# Surrogate-model predictions

When a neutral Fe vacancy in Fe2C [Pnnm] (Fe-rich) is calculated with ML-r²SCAN, the formation enthalpy is 1.6 eV.

When a neutral O vacancy in ZnGeTeO6 [P42nm] (O-rich) is calculated with ML-r²SCAN, the formation enthalpy is 2.6 eV.

When a neutral missing O atom (v<sub>O</sub>) in TlSr<sub>2</sub>NbO<sub>6</sub> [R-3] (O-rich) is calculated with ML-HSE06, the formation enthalpy is 2.6 eV.

We ran ML-r²SCAN on a neutral Ag vacancy in NiAg [P6/mmm] (Ag-rich) and found that its formation enthalpy is 1.0 eV.

We ran ML-r²SCAN on a neutral missing Ag atom (v<sub>Ag</sub>) in Pd<sub>2</sub>Ag<sub>2</sub>Al [I4/mmm] (Ag-rich) and found that its formation enthalpy is 0.8 eV.

When a neutral missing Zn atom (v<sub>Zn</sub>) in Y<sub>3</sub>AgZn<sub>8</sub> [Imm2] (Zn-rich) is calculated with ML-r²SCAN, the formation enthalpy is 1.2 eV.

We ran ML-r²SCAN on a neutral missing O atom (v<sub>O</sub>) in LiBaGeO<sub>4</sub> [Pnma] (O-rich) and found that its formation enthalpy is -0.1 eV.

When a neutral missing O atom (v<sub>O</sub>) in Mg<sub>16</sub>OS<sub>15</sub> [I-43m] (O-rich) is calculated with ML-r²SCAN, the formation enthalpy is 5.9 eV.